# Machine-learning estimates (not calculations)

| crystal | symmetry | functional | result |
|---|---|---|---|
| C10H7NS | P21 | ML-r2SCAN+rVV10 | T_Debye 265 K |
| Al7NiLa2 | I41md | ML-DFT-r2SCAN | ε2^inter(1.5 eV) 32.9 |
| Hf7CdNiO16 | C2 | ML-DFT-r2SCAN | phonon free energy at 50 K 64.3 meV atom⁻¹ |
| PdNi3Ca2Si4 | P-4m2 | ML-DFT-r2SCAN | C33 181 GPa |
| Ir2Cu3Cr | P21/m | ML-DFT-r2SCAN | vF,rms 3.19 ×10⁵ m/s |
| HgCaTl2Cl6 | P4mm | ML-r2SCAN+rVV10 | ab-plane effective electron mass 0.85 m_e |
| Ca2MgSe3 | P-3m1 | ML-r2SCAN+rVV10 | ab-plane effective electron mass 0.40 m_e |
| Sn6PtPdBa2 | Fm-3m | ML-DFT-r2SCAN | luminous transmittance of a 10 nm thick film 22.1 % |
| Ag4Pd3Sc2 | C2/m | ML-DFT-r2SCAN | phonon free energy at 200 K -5.6 meV atom⁻¹ |
| cubic perovskite MgCsF3 | - | ML-DFT-r2SCAN | hole–LO-phonon Fröhlich coupling αh 9.3 |
| Al6MgLa | Amm2 | ML-DFT-r2SCAN | luminous transmittance of a 10 nm thick film 13.0 % |
| RaCa2SbBr3 | P4/mmm | ML-r2SCAN+rVV10 shifted to the HSE06 gap | static index of refraction (electronic only) 2.22 |